Calculated results with some random noise added

formula  case  method  migration barrier (within the (1 0 0) plane) [eV]
monoclinic HfO2  S_O with a neighbouring V_O in charge state 0  approximate r2SCAN  2.68